1. Sr2Mg3Be4Ge2P8 in P21/c: ML-r2SCAN electronic contribution to the dielectric constant 9
2. V6CrCoH2O19 in No. 60: ML-GW (G0W0@r2SCAN) estimated E_g 1.4 eV
3. ordered Sr0.5Ca0.5Si2 in No. 118: ML-r2SCAN plasma frequency 2.3 eV
4. Zr-La-O glass (cation ratio Zr:La = 97:3): ML-r2SCAN with HSE06's shift (remark: a learned potential made the glass; this method failed a lab check) estimated optical band gap E_g from the Tauc plot 5.1 eV